Estimated by a model fitted to DFT

Crystal, Space group, Case, Theory, Result
wurtzite gallium(III) nitride, -, N vacancy paired with Li at an interstitial site, ML-HSE06, binding energy (positive if they attract) (Fermi level at the valence band's top) -1.05 eV
o-hafnia, No. 29, Si incorporated on the O sublattice paired with Li at an interstitial site, surrogate HSE06, binding energy (positive if they attract) (Si_O(+6) + Li_i(+1) → Si_O–Li_i(+7)) -0.79 eV
Y2O3, Ia-3, "W migration by the interstitial mechanism, bixbyite, charge +4", estimated r²SCAN, migration barrier 2.08 eV
4H-silicon carbide, -, B incorporated on the Si sublattice paired with Mg incorporated on the Si sublattice, ML-estimated HSE06, binding energy (positive if they attract) (B_Si(-1) + Mg_Si(+1) → B_Si–Mg_Si(0)) 0.87 eV